Estimates for ideal, clean interfaces

[surrogate r2SCAN+rVV10] Ta2GaC (0001) on top of hexagonal GaN (10-10) (remark: this method failed a lab check: work of separation): W_sep = 3.91 J m-2
[surrogate r2SCAN+rVV10] Al (100) on top of Ir3Ge7 (110): W_sep = 2.36 J m-2
[surrogate r2SCAN+rVV10] Zr9S2 (001) on top of ThSe (100): W_sep = 1.86 J m-2
[surrogate r2SCAN+rVV10] Ni3B (010) on top of CuInS2 (101) (remark: this method failed a lab check: work of separation): W_sep = 2.73 J m-2
[surrogate r2SCAN+rVV10] Ag (110) on top of AgCl (100) (remark: this method failed a lab check: work of separation): W_sep = 1.15 J m-2
[surrogate r2SCAN+rVV10] Fm-3m Rh2P(100) on Pnma MgB4(001) (remark: this method failed a lab check: work of separation): W_sep = 4.67 J m-2
[surrogate r2SCAN+rVV10] Pna21 ZnCl2(010) on F-43m BP(110): W_sep = 0.56 J m-2
[surrogate r2SCAN+rVV10] Pm-3n V3Sb(111) on P63/mmc Ru(10-10): W_sep = 5.22 J m-2
[surrogate r2SCAN+rVV10] Hf2S (10-10) on top of TiW (100) [bcc (100)]: W_sep = 2.81 J m-2
[surrogate r2SCAN+rVV10] RbIO3 (11-20) on top of CdZnTe2 (100) [zincblende (110)]: W_sep = 0.58 J m-2
[surrogate r2SCAN+rVV10] Pm-3n V3Si(100) on I-42d AgInTe2(001) (remark: this method failed a lab check: work of separation): W_sep = 2.44 J m-2
[surrogate r2SCAN+rVV10] TiSi2 (010) [Cmcm] on top of CsF (110) (remark: this method failed a lab check: work of separation): W_sep = 0.69 J m-2
[surrogate r2SCAN+rVV10] Nb (110) on top of YB12 (110): W_sep = 4.79 J m-2
[surrogate r2SCAN+rVV10] Be (10-11) on top of Sr3P2O8 (01-15) (remark: this method failed a lab check: work of separation): W_sep = 0.93 J m-2
[surrogate r2SCAN+rVV10] Cu3Au (111)/ZrSi (111) interface (remark: this method has passed no lab check, and failed one on pairs that react): W_sep = 2.75 J m-2
[surrogate r2SCAN+rVV10] LaRh (001) on top of ZrRu (100): W_sep = 3.23 J m-2
[surrogate r2SCAN+rVV10] I41/amd Sn(110) on P63/mmc AuSn(0001): W_sep = 1.85 J m-2
[surrogate r2SCAN+rVV10] RuAl2 (001) on top of Cs2Se3 (110): W_sep = 0.93 J m-2
[surrogate r2SCAN+rVV10] MoB2 (01-12) on top of Th (111): W_sep = 3.58 J m-2
[surrogate r2SCAN+rVV10] P4/nmm PrOCl(001) on Fm-3m PbTe(100): W_sep = 0.23 J m-2
[surrogate r2SCAN+rVV10] SnSe (010) [Cmcm] on top of Cu2ZnGeTe4 (001): W_sep = 0.61 J m-2
[surrogate r2SCAN+rVV10] R-3c Zr3O(10-11) on Cmcm CaTi2O4(001): W_sep = 2.57 J m-2
[surrogate r2SCAN+rVV10] NiGe (011) on top of NbSe3 (10-1): W_sep = 0.68 J m-2
[surrogate r2SCAN+rVV10] Pd (111) on top of tetragonal GeO2 (110) (remark: this method failed a lab check: work of separation): W_sep = 1.16 J m-2
[surrogate r2SCAN+rVV10] Pm-3m AuZn(110) on Pm-3m LaAlO3(110) (remark: this method failed a lab check: work of separation): W_sep = 1.19 J m-2
[surrogate r2SCAN+rVV10] P6/mmm ZrB2(10-11) on P42/mnm SnO2(101) (remark: this method failed a lab check: work of separation): W_sep = 3.24 J m-2
[surrogate r2SCAN+rVV10] WC (10-10) on top of Pt2Si3 (0001): W_sep = 3.25 J m-2
[surrogate r2SCAN+rVV10] Ag2BaSnS4 (010) on top of AgCuS (010): W_sep = 0.74 J m-2
[surrogate r2SCAN+rVV10] InGaN2 (010) [wurtzite (10-10)] on top of Cs2S (001): W_sep = 0.84 J m-2
[surrogate r2SCAN+rVV10] AuSn4 (001) on top of Sr (0001): W_sep = 1.69 J m-2
[surrogate r2SCAN+rVV10] SrGeO3 (11-1) on top of Sr3V2O8 (01-12): W_sep = 0.91 J m-2
[surrogate r2SCAN+rVV10] ThTe (100) on top of NbIr3 (111): W_sep = 4.46 J m-2